Surrogate-model predictions

With surrogate HSE06 hybrid DFT, we obtain for a nearest-neighbor V$_{Ga}$–O$_{i}$ pair in α-gallium(III) nitride (remark: shallow levels aren't counted) an ε(1+/0) − E$_{v}$ of 1.02 eV.
Calculations on Na on Hf's site next to Y on Hf's site in monoclinic HfO2 (space group P21/c) with ML-HSE06 hybrid DFT yield a binding energy of the complex (energy released on pairing) for Na$_{Hf}^{1+}$ + Y$_{Hf}^{0}$ -> (Na$_{Hf}$–Y$_{Hf}$)$^{1+}$ of 0.65 eV.
With ML-HSE06 hybrid DFT, we obtain for Lu on C's site next to N on Si's site in 4H-SiC (space group P63mc) a binding energy of the complex (energy released on pairing) for Lu$_{C}^{1-}$ + N$_{Si}^{0}$ -> (Lu$_{C}$–N$_{Si}$)$^{1-}$ of 2.55 eV.
Calculations on a nearest-neighbor Mg$_{Al}$–N$_{i}$ pair in wurtzite aluminum nitride with ML-estimated HSE06 hybrid DFT yield a binding energy of the complex (energy released on pairing) for Mg$_{Al}^{1-}$ + N$_{i}^{3-}$ -> (Mg$_{Al}$–N$_{i}$)$^{4-}$ of -1.18 eV.